At the ML-r²SCAN level, ZnPdIrHf (No. 2) shows a daylight transmission at 10 nm thickness of 23.9 %. According to ML-r²SCAN, CeMgAg (P-62m) has a daylight transmission at 10 nm thickness of 34.2 %.